Surrogate-model predictions

## Pbam Y4C5(010) on P42/mnm TiO2(110)
surrogate r2SCAN+rVV10 results
remark: this method failed a lab check: work of separation
interfacial work of separation: 2.3 J/m²

## CrB-type TaB(010)/orthorhombic CoB(110) interface
surrogate r2SCAN+rVV10 results
interfacial work of separation: 5.5 J/m²